Crystal	Space group	Case	Method	Remark	Result
AlIn6RhN8	C2/c, #15	aluminum vacancy (VAl)	ML-HSE06	further charges may be stable	charge-state transition level (+/0) referenced to the VBM 0.89 eV
CdZnSe2	P4_22_12, #94	-	ML-r2SCAN	without LO-TO splitting	top zone-centre optical mode 228 1/cm
Pa3Cu3P2S8	P1	interstitial Ta	an ML model of the study of a defect (r2SCAN, against HSE06's band edges)	further charges may be stable	formation energy of the defect with the Fermi level at mid-gap, under growth conditions that favour it 3.83 eV
Nd10S19	P4_2/n, #86	nitrogen incorporated on the sulfur sublattice (NS)	ML-HSE06	further charges may be stable; 4f levels left out	acceptor ionization energy (0/-) 0.68 eV